Q: What does ML-r2SCAN+rVV10 with HSE06 band edges give for cubic AuZn(110) on a monoclinic V₂Se₉(110) substrate (remark: this method failed a lab check)?
A: The Schottky barrier Φn is 0.79 eV.

Q: What does ML-r2SCAN+rVV10 give for amorphous Si63B26Y11 oxynitride with 38% N (remark: a learned potential made the glass)?
A: The density is 2.81 g/cm^3.

Task: estimate the ML-r2SCAN+rVV10 result for (SiO₂)₀.₅₀₃(HfO₂)₀.₄₅(P₂O₅)₀.₀₄₇ glass (remark: a learned potential made the glass).
Answer: E_form -3.19 eV/atom

Task: estimate the ML-r2SCAN+rVV10 result for the ML WSSe (Se side down)/Tl(10-10) interface.
Answer: rigid work of separation 0.37 J/m2

Task: estimate the ML-r2SCAN meta-GGA result for a PtAl₂/Si(001) Schottky junction, with Ir segregated at the interface.
Answer: γ_int 0.69 J/m2

Task: estimate the ML-r2SCAN+rVV10 result for the (110) face of Cu₄HfTe₄ [I-42m].
Answer: ionization potential 4.93 eV

Q: What does ML-r2SCAN with HSE06 band edges give for a Ti₃Pt₅/F-terminated diamond(001) Schottky junction (remark: this method failed a lab check)?
A: The Schottky barrier Φn is 0.82 eV.

Q: What does ML-r2SCAN+rVV10 give for Al₆Te₂₅Se₆₉ glass (at.%) (remark: a learned potential made the glass)?
A: The E_form is -0.01 eV/atom.

Task: estimate the ML-r2SCAN+rVV10 result for the body-centered cubic Na(110)/L12 VRh₃(111) interface (remark: this method failed a lab check).
Answer: W_sep 1.67 J/m2

Task: estimate the ML-r2SCAN meta-GGA result for the (101) face of Zn₂LuO₄ [Imma].
Answer: specific surface energy 1.00 J/m2

Q: What does ML-r2SCAN+rVV10 give for C12H16AuS8 [R3m]?
A: The shear modulus μ is 5.8 GPa.

Task: estimate the ML-DFT (PBEsol) result for HgIr [Fd-3m].
Answer: room-temperature resistivity 21.5 μΩ-cm

Task: estimate the ML-DFT (PBEsol) result for the (2-1-16) face of In₆SbO₁₂ [R-3].
Answer: work function 6.50 eV

Task: estimate the ML-r2SCAN meta-GGA result for LaAuBi [P6₃/mmc] (remark: without LO-TO splitting).
Answer: highest phonon wavenumber at q = 0 (without LO–TO splitting) 126 cm⁻¹

Q: What does ML-r2SCAN+rVV10 give for Si₆₀B₂₅H₁₅ glass (3.112 g/cc) (remark: a learned potential made the glass)?
A: The E_form is 0.34 eV/atom.

Task: estimate the ML-r2SCAN on a learned potential's paths result for C vacancy (V_{C}) diffusion in Ca₂Zr₂C₃ [C2/m] (path: the easiest).
Answer: migration barrier 2.23 eV

Task: estimate the ML-r2SCAN+rVV10 result for (SiO₂)₀.₇₆₄(La₂O₃)₀.₁₂₄(GeO₂)₀.₁₁₂ glass (remark: a learned potential made the glass).
Answer: E_form -3.03 eV/atom

Task: estimate the ML-r2SCAN meta-GGA result for the (010) surface of Sr3GaN3 [Cmcm].
Answer: ionization potential 2.77 eV

Task: estimate the ML-r2SCAN meta-GGA result for the (10-1) face of RbNiNpSe₃ [P2₁/m].
Answer: work function 3.52 eV

Task: estimate the ML-HSE06 + SOC result for In0.125Al0.375Ga0.5N/Al0.5Ga0.5N on Al0.8125Ga0.1875N(0001) (remark: this method failed a lab check).
Answer: conduction band lineup (Al₀.₅Ga₀.₅N measured from In₀.₁₂₅Al₀.₃₇₅Ga₀.₅N) 0.62 eV

Q: What does ML-r2SCAN meta-GGA give for the (101) surface of Ba5LaAu5 [C2/m]?
A: The work function is 2.43 eV.

Q: What does ML-r2SCAN with HSE06 band edges give for Al on Zn's site in Zn7Ni8VO16 [R-3m] (remark: further charges may be stable)?
A: The acceptor ionization energy (0/-) is 2.02 eV.

Task: estimate the ML-r2SCAN+rVV10 result for amorphous Al81B19 oxynitride with 36% N (remark: a learned potential made the glass).
Answer: E-modulus 173 GPa

Q: What does ML-r2SCAN+rVV10 give for the (011) face of Hf₂CoIrSb₂ [Pm]?
A: The specific surface energy is 2.09 J/m2.